Estimated by a model fitted to DFT

CaTiO3(010)/Cu2ZnGeS4(001) interface | ML-r2SCAN+rVV10 | separation work: 1 J/m^2
PrMg(100)/SiO2(001) (P4_12_12) interface | ML-r2SCAN+rVV10 (remark: this method failed a lab check: work of separation) | separation work: 2.9 J/m^2